Surrogate-model predictions

compound & method & remark & ideal work of separation (W$_{sep}$) [J/m^2] \\
\hline
Fm-3m Au(100) on P4/mmm TiAl(101) & ML-r²SCAN+rVV10 & - & 3.56 \\
Fm-3m PbTe(100) on F-43m ZnS(110) & ML-r²SCAN+rVV10 & - & 0.31 \\
C2/m TaSb$_2$ (20$\bar{1}$)/P$\bar{3}$m1 Ag$_2$F (10$\bar{1}$0) junction & ML-r²SCAN+rVV10 & - & 1.08 \\
I4/mmm Ca$_4$P$_2$O (001)/R$\bar{3}$m KLaS$_2$ (10$\bar{1}$4) junction & ML-r²SCAN+rVV10 & - & 1.16 \\
P4$_2$/n Zr$_3$Si (100)/I4$_1$/amd BaCu$_2$O$_2$ (001) junction & ML-r²SCAN+rVV10 & this method failed a lab check: work of separation & 2.87 \\
C2/m AlNbO$_4$ (110)/R$\bar{3}$c LaAlO$_3$ (10$\bar{1}$4) junction & ML-r²SCAN+rVV10 & - & 1.89 \\
R$\bar{3}$m CaGa$_2$As$_2$ (10$\bar{1}$4)/P$\bar{3}$m1 MgBr$_2$ (0001) junction & ML-r²SCAN+rVV10 & - & 0.23 \\
Fm-3m Au(100) on P63mc CdSe(11-20) & ML-r²SCAN+rVV10 & this method failed a lab check: work of separation & 0.97 \\